Neither calculated nor measured, every value below is a machine-learned model's estimate of what the named method would find. Some random noise has been added.

For a N–Li defect pair (Nᵢ–Liᵢ) in molybdenite (MoS₂) (P6₃/mmc), the ML-HSE06 hybrid DFT binding energy (positive if they attract) (between neutral defects) is 1.3 eV.
With ML-HSE06 hybrid DFT, the binding energy (positive if they attract) (between neutral defects) for a pair made of a Mo-for-Hf substitution and interstitial Ag (Mo_Hf–Ag_i) in m-HfO2 is 4.0 eV.
In ML-HSE06 hybrid DFT, the binding energy (> 0 is attractive) for neutral defects associated with B on Zn's site next to S on Se's site in zinc-blende ZnSe (F-43m) is 1.03 eV.
Note that the ML-HSE06 hybrid DFT Eb (neutral defects, energy released on pairing) for Fe_Si-V_Si in beta-Si3N4 is 3.4 eV.
Note on Br on F's site next to Ni on Ca's site in CaF2 (Fm-3m): binding energy of the complex (energy released on pairing) for neutral defects with ML-HSE06 hybrid DFT is 1.3 eV.
With the ML-HSE06 hybrid DFT functional, the binding energy of the complex (> 0 is attractive) for neutral pair from neutral constituents for the Ru_i–Ru_Al complex in rhombohedral AlLaO3 works out to 1.2 eV.
Turning to Cl on N's site next to interstitial Zn in wurtzite GaN (P63mc), the ML-HSE06 hybrid DFT binding energy E<sub>b</sub> for neutral pair from neutral constituents (positive = bound) amounts to 0.3 eV.
ML-HSE06 hybrid DFT | La on Al's site next to Si on As's site in zinc-blende AlAs (F-43m) | binding energy for neutral pair from neutral constituents (> 0 is attractive) | about 0.52 eV
Going by ML-HSE06 hybrid DFT, the Eb (neutral defects, positive if bound) for a Se dopant on an As site adjacent to the Pd interstitial in zinc-blende AlAs (No. 216) should be 0.4 eV.
ML-HSE06 hybrid DFT puts the complex binding energy for neutral defects (positive = bound) for a complex of a Pd-for-Be substitution and vanadium in an interstitial position in wurtzite BeO at about 3.72 eV.
Based on ML-HSE06 hybrid DFT, the pairing energy (neutral defects, > 0 is attractive) for P on Ga's site next to interstitial vanadium in zinc-blende GaAs (F-43m) is estimated at 1.4 eV.
Density functional theory with ML-HSE06 hybrid DFT puts the binding energy (positive if they attract) (between neutral defects) for interstitial Hf next to interstitial Ru in HfSiO4 (I41/amd) at 1.9 eV.
Using ML-HSE06 hybrid DFT, we find that the pair stabilization energy (energy saved by combining two neutral defects into a neutral complex) for Ni on the Mo sublattice directly beside an empty Mo lattice site in 1L MoSe2 is 1.4 eV.
The short answer is that the ML-HSE06 hybrid DFT E_bind (neutral pair from neutral constituents, energy released on pairing) for a pair made of a Fe atom occupying a Be lattice site and Pd in an interstitial position in wurtzite beryllium oxide is 2.69 eV.
System: a nearest-neighbor Au_C–O_C pair in carbon (C) (Fd3̄m); functional: ML-HSE06 hybrid DFT; complex binding energy (energy released on pairing) for neutral pair from neutral constituents: 6.4 eV.
Here the pair binding energy for neutral pair from neutral constituents (positive means attraction) for the S$_{\mathrm{N}}$–Zr$_{\mathrm{B}}$ pair in h-boron nitride is given by ML-HSE06 hybrid DFT as about 2.3 eV.
The ML-HSE06 hybrid DFT result for the E_bind for neutral defects (positive = bound) of a defect pair of the Hf interstitial and the S interstitial (Hf(i)–S(i)) in CuAu-type InGaAs2 (long-range-ordered alloy) is 1.5 eV.
